Predictions of a model fitted to DFT.

ML-r2SCAN on a learned potential's paths predicts that La_i migration in orthorhombic La3MgSn (space group Cmcm, orthorhombic) (path: the easiest) has a migration energy barrier of 0.29 eV. ML-HSE06 on a learned potential's paths gives sodium vacancy (V_Na) diffusion in hexagonal NaErS2 (space group P63/mmc, hexagonal) (ion charge: 1, path: the easiest) a migration energy barrier of 0.80 eV. ML-HSE06 on a learned potential's paths predicts that strontium vacancy (V_Sr) diffusion in monoclinic Sr2FeTaO6 (space group C2/m, monoclinic) (ion charge: 2, path: the easiest) has a migration energy barrier of 3.23 eV. ML-HSE06 on a learned potential's paths gives silicon vacancy (V_Si) diffusion in orthorhombic BaSiSe3 (space group Pnma, orthorhombic) (ion charge: 2, path: the easiest) a migration energy barrier of 0.88 eV. ML-HSE06 on a learned potential's paths predicts that phosphorus vacancy (V_P) diffusion in orthorhombic Ga2P3 (space group Pnma, orthorhombic) (ion charge: -2, path: the easiest) has a migration energy barrier of 0.82 eV. ML-r2SCAN on a learned potential's paths predicts that lead vacancy (V_Pb) diffusion in tetragonal Pb2ZrTiO6 (space group I4mm, tetragonal) (ion charge: 2, path: the easiest) has a migration energy barrier of 2.68 eV. ML-r2SCAN on a learned potential's paths gives manganese vacancy (V_Mn) diffusion in orthorhombic Mn5Ga3 (space group Cmmm, orthorhombic) (path: the easiest) a migration energy barrier of 0.92 eV. ML-HSE06 on a learned potential's paths predicts that iron vacancy (V_Fe) diffusion in orthorhombic CaFeScO4 (space group Pmc21, orthorhombic) (ion charge: 2, path: the easiest) has a migration energy barrier of 1.56 eV. ML-r2SCAN on a learned potential's paths gives phosphorus vacancy (V_P) diffusion in orthorhombic HfFe5BP7 (space group Fmm2, orthorhombic) (path: the easiest) a migration energy barrier of 1.34 eV. ML-HSE06 on a learned potential's paths predicts that sulfur vacancy (V_S) diffusion in orthorhombic Li5AlS4 (space group Pnma, orthorhombic) (path: the easiest) has a migration energy barrier of 0.99 eV. ML-r2SCAN on a learned potential's paths gives potassium vacancy (V_K) diffusion in tetragonal K2MgGeS4 (space group I-42m, tetragonal) (ion charge: 1, path: the easiest) a migration energy barrier of 0.57 eV. ML-r2SCAN on a learned potential's paths predicts that Ba migration by the vacancy mechanism in Ba2InRh4Cr4 (space group Cmcm) (path: the easiest) has a migration energy barrier of 0.76 eV.